Machine-learning estimates

[ML-DFT-PBEsol] Sc4Pd3In [Im-3m], (100) surface: work function Φ = 3.89 eV
[ML-r²SCAN+rVV10 with HSE06 band edges] BeTe(100) (F-43m)/Na3AgO2(110) (Ibam): valence-band edge of BeTe above that of Na3AgO2 = 0.78 eV
[ML-r²SCAN+rVV10] amorphous Zn–In–Zr–O (23.9 at.% Zn, 13 at.% In, 6.5 at.% Zr and 56.5 at.% O) (remark: a learned potential made the glass): modulus of elasticity = 103 GPa
[ML-HSE06+SOC] Al0.9375Ga0.0625Sb/Hg0.0625Mg0.9375Se on InP(001) (remark: this method failed a lab check): conduction-band edge of Hg0.0625Mg0.9375Se above that of Al0.9375Ga0.0625Sb = -0.31 eV